{"compound": "KRbLi2Hg2O4", "space_group": "R-3c", "method": "ML-r2SCAN", "hole mass [m_e]": 4}
{"compound": "ThNaF₅", "space_group": "#11", "method": "ML-r2SCAN", "hole mass [m_e]": 5}
{"compound": "NiTiS₃O₁₂", "space_group": "#161", "method": "ML-r2SCAN", "hole mass [m_e]": 11}
{"compound": "strontium orthophosphate", "space_group": "#14", "method": "ML-r2SCAN", "hole mass [m_e]": 11}
{"compound": "Sc₄AuZn₈Ag₃O₁₆", "space_group": "#164", "method": "ML-r2SCAN", "hole mass [m_e]": 2.2}
{"compound": "Ga₂ZrLiBaF₁₃", "space_group": "#2", "method": "ML-r2SCAN", "hole mass [m_e]": 21}
{"compound": "InMg₃LaAs₄", "space_group": "#160", "method": "ML-r2SCAN+rVV10", "hole mass [m_e]": 0.6}
{"compound": "pseudo-hollandite Cr₅TlS₈", "method": "ML-r2SCAN", "hole mass [m_e]": 2.0}
{"compound": "Fr₂TeOCl₅", "space_group": "#107", "method": "ML-r2SCAN+U+rVV10", "hole mass [m_e]": 5}
{"compound": "OsRu₃Zr₂Si₂", "space_group": "#160", "method": "ML-r2SCAN", "hole mass [m_e]": 0.29}
{"compound": "HoRbP₄O₁₂", "space_group": "#14", "method": "ML-r2SCAN", "hole mass [m_e]": 21}
{"compound": "Cs2GaF5", "space_group": "P4/mmm", "method": "ML-r2SCAN", "hole mass [m_e]": 7}
{"compound": "Ag₂ScAcBa₂Se₆", "space_group": "#11", "method": "ML-r2SCAN", "hole mass [m_e]": 0.7}
{"compound": "ZrO₆I", "space_group": "#62", "method": "ML-r2SCAN", "hole mass [m_e]": 5}
{"compound": "MnAgInCl₆", "space_group": "#148", "method": "ML-r2SCAN+U+rVV10", "hole mass [m_e]": 4}
{"compound": "MoSnH₂N₄", "space_group": "#62", "method": "ML-r2SCAN+rVV10", "hole mass [m_e]": 1.5}